# Machine-learning estimates

Q: What does ML-r2SCAN give for orthorhombic Mg₃Ir₄Pd₄ (space group Immm, orthorhombic)?
A: The ω_p is 4.05 eV.

Task: estimate the ML-r2SCAN+rVV10 result for a monoclinic GdI₂Cl(100) slab (space group C2/m, monoclinic).
Answer: E_vac − E_VBM 7.04 eV

Task: estimate the ML-PBEsol with spin–orbit coupling result for cubic Zr₄Co₇Ge₆ (space group Im3̄m, cubic).
Answer: bulk resistivity at room temperature 103 μΩ·cm

Q: What does ML-r2SCAN with HSE06 band edges give for the titanium diantimonide/aluminum nitride (0001) metal-semiconductor junction (remark: this method failed a lab check)?
A: The n-type barrier height is 2.17 eV.

Task: estimate the ML-r2SCAN+rVV10 with HSE06 band edges result for potassium(110) bonded to lanthanum oxybromide (001).
Answer: n-type barrier height 0.28 eV

Task: estimate the ML-r2SCAN result for monoclinic NaGeTaO₅ (space group C2/c, monoclinic).
Answer: m_e* 0.84 m0

Q: What does ML-r2SCAN+U give for monoclinic SrMn₄O₈ (space group C2/m, monoclinic)?
A: The m_e* is 1.91 m0.

Q: What does ML-HSE06 give for O on Cl's site in K6CdCl8 (space group Fm-3m) (remark: further charges may be stable)?
A: The (0/−1) charge transition level above the VBM is 3.04 eV.

Task: estimate the ML-r2SCAN+rVV10 result for hexagonal Sr₂Zn₇ (space group P6̄m2, hexagonal).
Answer: bulk modulus B 55 GPa

Task: estimate the ML-HSE06 result for triclinic RbHoGe₂PdO₈ (space group P1̄, triclinic).
Answer: ion-clamped dielectric constant 3.66

Q: What does ML-r2SCAN give for a dilute Cu solute in Hf (space group P63/mmc)?
A: The solution energy relative to the elemental solute is 0.66 eV.

Q: What does ML-r2SCAN give for monoclinic Tl₂BaF₈ (space group P2₁, monoclinic)?
A: The m_e* is 0.62 m0.

Q: What does ML-r2SCAN+rVV10 with HSE06 band edges give for the point defect Np_S in monoclinic Na₂Ni₂NpS₄ (space group C2/m, monoclinic) (under the most favorable growth conditions for the defect) (remark: further charges may be stable)?
A: The formation energy with the Fermi level at midgap is 3.89 eV.

Task: estimate the ML-HSE06 result for rhombohedral SrSc₃CuTe₃S₃ (space group R32, rhombohedral).
Answer: ion-clamped dielectric constant 8.0

Task: estimate the ML model of a learned potential result for amorphous Al₀.₆₁La₀.₃₉O₁.₅.
Answer: volumetric mass density 4.46 g/cc

Task: estimate the ML-r2SCAN+U result for triclinic La₆Sc₃Co₂BiO₁₈ (space group P1̄, triclinic).
Answer: hole effective mass 5.4 m0